Surrogate-model predictions

{"compound": "P6/mmm YCu5(11-21) covered by Pm-3m FeNi3(111)", "method": "estimated r2SCAN+rVV10", "work of separation [J/m²]": 3.57}
{"compound": "P2_1/m ZrSe3(001) covered by Pm-3m Cu3Au(100)", "method": "estimated r2SCAN+rVV10", "remark": "this method failed a lab check: work of separation", "work of separation [J/m²]": 1.47}
{"compound": "Pm-3m SmRh(110) on Ama2 Sr2GeSe4(100)", "method": "estimated r2SCAN+rVV10", "remark": "this method failed a lab check: work of separation", "work of separation [J/m²]": 1.33}
{"compound": "Pm-3m RbGeI3(100) covered by C2/m Ga2O3(100)", "method": "estimated r2SCAN+rVV10", "work of separation [J/m²]": 0.23}
{"compound": "Pd(001) bonded to Co2Si-type Ni2Si(101)", "method": "estimated r2SCAN+rVV10", "remark": "this method has passed no lab check, and failed one on pairs that react", "work of separation [J/m²]": 4.15}
{"compound": "Fm-3m Rh(111) covered by P6/mmm SrPd5(11-21)", "method": "estimated r2SCAN+rVV10", "work of separation [J/m²]": 3.37}
{"compound": "Pa-3 ZnSe2(100) covered by Cmmm Ta5B6(010)", "method": "estimated r2SCAN+rVV10", "remark": "this method failed a lab check: work of separation", "work of separation [J/m²]": 2.15}
{"compound": "Im-3m V(110) covered by R-3m PtCoO2(0001)", "method": "estimated r2SCAN+rVV10", "work of separation [J/m²]": 7.94}